# Output of a DFT surrogate for known or invented materials (not simulated directly)

We ran ML-DFT-r2SCAN on SrFeCuMg2 (P4/nmm) and found that its hydrostatic bulk modulus is 43 GPa. We ran ML-DFT-r2SCAN on BaCuInSc2 (Imm2, #44) and found that its hydrostatic bulk modulus is 45 GPa. We ran ML-DFT-r2SCAN on Ag3Ba3Sc6Zn (Amm2, #38) and found that its hydrostatic bulk modulus is 36 GPa. When KLiF6 (P312) is calculated with ML-DFT-r2SCAN, the hydrostatic bulk modulus is 21 GPa. When Al4Co5Th (P4/mmm, #123) is calculated with ML-DFT-r2SCAN, the hydrostatic bulk modulus is 137 GPa. We ran ML-DFT-r2SCAN on Pr7Pt3 (R-3m, #166) and found that its hydrostatic bulk modulus is 50 GPa. When LiNdO4 (Cm, #8) is calculated with ML-DFT-r2SCAN, the hydrostatic bulk modulus is 93 GPa. We ran ML-DFT-r2SCAN on LaY2Pd2Ge7 (R-3m) and found that its hydrostatic bulk modulus is 91 GPa. When Ag3HfNa2Pb3S12Y3 (P1, #1) is calculated with ML-DFT-r2SCAN, the hydrostatic bulk modulus is 53 GPa. We ran ML-DFT-r2SCAN on CuIn2Mg8 (C2/m, #12) and found that its hydrostatic bulk modulus is 44 GPa. When Al3MnY (Pnma, #62) is calculated with ML-DFT-r2SCAN, the hydrostatic bulk modulus is 81 GPa. We ran ML-r2SCAN+rVV10 on MgCd2SeS2 (Cc) and found that its hydrostatic bulk modulus is 57 GPa.